tetragonal KLiZn2O3 (potassium lithium zinc oxide) [#136] by ML-r²SCAN -> shear elastic modulus 38.9 GPa
Pa6TaTiPt2 [Fm-3m] by ML-r²SCAN -> shear elastic modulus 50 GPa